Machine-learning estimates, not calculations

formula	theory	remark	result
hexagonal Mg (10-10)/ilmenite-type CaSnO3 (01-12)	ML-predicted r2SCAN+rVV10	this method failed a lab check: work of separation	work of separation per unit area 1.82 J m⁻²
tetragonal SrNb4O6 (001)/rock-salt LiF (100)	ML-predicted r2SCAN+rVV10	this method failed a lab check: work of separation	work of separation per unit area 0.98 J m⁻²
Pm-3m ScF3(110) on Pnnm InS(010)	ML-predicted r2SCAN+rVV10	-	work of separation per unit area 0.75 J m⁻²
bcc Nb (111)/tetragonal BaS3 (100)	ML-predicted r2SCAN+rVV10	this method failed a lab check: work of separation	work of separation per unit area 4.05 J m⁻²
rhombohedral Sr2NBr (10-14)/orthorhombic RbO (011)	ML-predicted r2SCAN+rVV10	-	work of separation per unit area 0.29 J m⁻²
rhombohedral NaRhO2 (10-14)/orthorhombic AlO2H (100)	ML-predicted r2SCAN+rVV10	-	work of separation per unit area 0.78 J m⁻²
cubic RuAl (111)/orthorhombic Y3TaO7 (110)	ML-predicted r2SCAN+rVV10	this method failed a lab check: work of separation	work of separation per unit area 1.84 J m⁻²
hexagonal La (0001)/hexagonal BaAg5 (0001)	ML-predicted r2SCAN+rVV10	-	work of separation per unit area 1.96 J m⁻²
tetragonal Nb5Si3 (110)/hexagonal Nb3Se4 (10-10)	ML-predicted r2SCAN+rVV10	-	work of separation per unit area 1.92 J m⁻²
monoclinic Co2Al9 (101)/cubic LaMg2 (111)	ML-predicted r2SCAN+rVV10	-	work of separation per unit area 2.74 J m⁻²
AuCu3-type TmIn3 (100)/orthorhombic ScSi (111)	ML-predicted r2SCAN+rVV10	-	work of separation per unit area 1.88 J m⁻²
monoclinic TaSb2 (10-1)/hexagonal SrPd5 (0001)	ML-predicted r2SCAN+rVV10	-	work of separation per unit area 2.75 J m⁻²
CsCl-type NdHg (100)/orthorhombic Sr3Sn2O7 (100)	ML-predicted r2SCAN+rVV10	this method failed a lab check: work of separation	work of separation per unit area 1.34 J m⁻²
P-31c Ti3O(0001) on P63/mmc MoSe2(0001)	ML-predicted r2SCAN+rVV10	this method failed a lab check: work of separation	work of separation per unit area 1.76 J m⁻²
tetragonal Sn (100)/hexagonal TiB2 (10-11)	ML-predicted r2SCAN+rVV10	-	work of separation per unit area 1.88 J m⁻²
C2/m Al2O3(100) on P4/nmm LaSF(001)	ML-predicted r2SCAN+rVV10	-	work of separation per unit area 0.36 J m⁻²
hexagonal Ti (0001)/monoclinic ScAl3N4 (010) [wurtzite (11-20)]	ML-predicted r2SCAN+rVV10	this method failed a lab check: work of separation	work of separation per unit area 2.93 J m⁻²
tetragonal TiGa3 (001)/orthorhombic SiSe2 (010)	ML-predicted r2SCAN+rVV10	this method failed a lab check: work of separation	work of separation per unit area 0.82 J m⁻²
cubic HfN (100)/TiSi2 (021) [Cmcm]	ML-predicted r2SCAN+rVV10	-	work of separation per unit area 2.25 J m⁻²
Im-3m Nb(110) on Pm-3n W(100)	ML-predicted r2SCAN+rVV10	-	work of separation per unit area 5.36 J m⁻²
orthorhombic ZrPtGe (100)/cubic Si (100)	ML-predicted r2SCAN+rVV10	this method failed a lab check: work of separation	work of separation per unit area 4.2 J m⁻²
orthorhombic Ru5Si3 (010)/tetragonal NbAs (001)	ML-predicted r2SCAN+rVV10	-	work of separation per unit area 4.75 J m⁻²
rhombohedral Pd20Te7 (01-12)/cubic Si (100)	ML-predicted r2SCAN+rVV10	this method failed a lab check: work of separation	work of separation per unit area 2.53 J m⁻²
Zn (0001) coating on ZrO2 (111) (baddeleyite type)	ML-predicted r2SCAN+rVV10	this method failed a lab check: a work of adhesion's change between two substrates	interface separation energy 0.75 J m⁻²
I4/mmm In(001) on Pm-3n Cr3Si(111)	ML-predicted r2SCAN+rVV10	-	work of separation per unit area 2.76 J m⁻²
orthorhombic Rb2P3 (111)/proustite Ag3AsS3 (11-20)	ML-predicted r2SCAN+rVV10	-	work of separation per unit area 0.81 J m⁻²
Fm-3m Ir(110) on R-3 CaPdF6(01-12)	ML-predicted r2SCAN+rVV10	this method failed a lab check: work of separation	work of separation per unit area 2.29 J m⁻²
orthorhombic CrB (010)/TaN (11-20) [P-6m2]	ML-predicted r2SCAN+rVV10	-	work of separation per unit area 5.21 J m⁻²
cubic LaMg (100)/L12 HfIr3 (111)	ML-predicted r2SCAN+rVV10	-	work of separation per unit area 3.32 J m⁻²
Fm-3m Co(111) on Fm-3m TiN(100)	ML-predicted r2SCAN+rVV10	-	work of separation per unit area 2.48 J m⁻²
Ag (001) coating on scheelite-type HfGeO4 (112)	ML-predicted r2SCAN+rVV10	this method failed a lab check: a work of adhesion's change between two substrates	interface separation energy 1.19 J m⁻²
hexagonal Hf (0001)/cubic NaCl (100)	ML-predicted r2SCAN+rVV10	this method failed a lab check: work of separation	work of separation per unit area 0.44 J m⁻²